Estimated by a model fitted to DFT

Calculations on a nearest-neighbor Mo<sub>Y</sub>–F<sub>O</sub> pair in cubic Y<sub>2</sub>O<sub>3</sub> with ML-predicted HSE06 (remark: shallow levels aren't counted) yield an E<sub>c</sub> − ε(2+/3+) of 3.4 eV.